Machine-learning estimates, not calculations

| Formula | Case | Method | Result |
|---|---|---|---|
| α-Al2O3 | Fe_Al substitutional defect with N occupying one O site as its nearest neighbour | estimated HSE06 | binding energy associated with Fe_Al(0) + N_O(0) → Fe_Al–N_O(0) 0.58 eV |
| polar orthorhombic HfO2 | N(O) diffusing via V(O) with charge -1 | ML-estimated HSE06 | energy barrier for diffusion (excluding formation) 2.98 eV |